Surrogate-model predictions for real and hypothetical materials.

crystal & symmetry & functional & adsorption energy of H by HSE06 [eV] \\
\hline
NdSi₄P₂ (10-17) & R-3m & an ML model of the study of adsorption in HSE06 (starting from r2SCAN's structures) & -0.7 \\